Rough figures, taken from calculations and perturbed at random.

[approximate r2SCAN (VASP, relaxed)] The impurity segregation energy from the bulk for Sb for Si in plane 2 (site 1, with 2 Ge and 2 Si as neighbours) at a contact of amorphous Ti0.50(Si,Ge)0.50 on Si0.5Ge0.5, wide sample 7 is about -1.7 eV.
If approximate r2SCAN is used for diffusion of Ru-site Zr via Ru vacancies in hcp Ru (P6_3/mmc), the resulting vacancy formation energy is 3.32 eV.
Question: For CrB-type TaB(010) on a sillenite Bi12GeO20(100) substrate (remark: this method failed a lab check: work of separation), what is the separation work in approximate r2SCAN+rVV10? Answer: about 3.80 J m-2.
Our approximate r2SCAN estimate of the binding energy E_b (isolated defects minus complex) for C_N[0] + Va_N[+1] → (C_N–Va_N)[+1] for a vacant N site next to C at the N position in sinoite (Si2N2O) (remark: C_N–v_N(+1) can rearrange into a lower defect; C_N–v_N can rearrange into a lower defect; v_N can rearrange into a lower defect) is 0.20 eV.
Based on approximate r2SCAN+rVV10 with HSE06 band edges, the barrier height for holes going from SiH to Mo0.25W0.75S2 for monolayer Mo0.25W0.75S2 stacked on monolayer SiH (remark: this method failed a lab check: barrier for holes) is estimated at about 0.05 eV.
Modelling Sr at the Hf position next to Al at the Hf position in m-HfO2 (remark: the host may rearrange around Al_Hf–Sr_Hf(-1)) with approximate HSE06, one finds that the metastable (-1/-2) charge transition level above the VBM is 2.2 eV.
Evaluating the interface segregation energy with respect to a bulk-like site in AlN for Te in place of N at the interface of AlN on GaN(0001) (2.85×10¹⁴ per cm²) with approximate r2SCAN gives about -1.35 eV.
Modelling substitutional Ga on Si site 1 of plane 3, with 4 Si nearest neighbors, in sample 3 of an amorphous Ni0.50Si0.50 contact to Si with approximate HSE06 + SOC, one finds that the impurity segregation energy from the bulk is about -0.36 eV.
With approximate HSE06, the binding energy E_b (isolated defects minus complex) for Fermi energy at mid-gap for a vacant B site next to S at the N position in cubic BN (F-43m) is 4.34 eV.
This section concerns the F interstitial at the interface between Ge and the Si(110) substrate (1.59×10¹⁴ per cm²), whose energy of segregation from the germanium interior to the interface in approximate HSE06 is -0.05 eV.
The approximate HSE06 result for the (+5/+3) charge transition level above the VBM of In at the Ga position next to C at the N position in wurtzite GaN (P6_3mc) (remark: C_N–In_Ga(+5) may not be converged) is 1.1 eV.
Our approximate r2SCAN estimate of the binding energy E_b (isolated defects minus complex) for W_Hf[-1] + Va_Hf[-4] → (W_Hf–Va_Hf)[-5] for a vacant Hf site next to W at the Hf position in monoclinic HfZrO4 (Pc, an ordered alloy) (remark: W_Hf–v_Hf(-5) may not be converged; W_Hf–v_Hf can rearrange into a lower defect; v_Hf can rearrange into a lower defect; a level of W_Hf–v_Hf may be missing) is about -0.15 eV.
The approximate HSE06 value of the (-1/-2) charge transition level below the CBM for C at the N position next to B at the Si position in orthorhombic Si2N2O (Cmc2_1) (remark: B_Si–C_N can rearrange into a lower defect) is 2.22 eV.
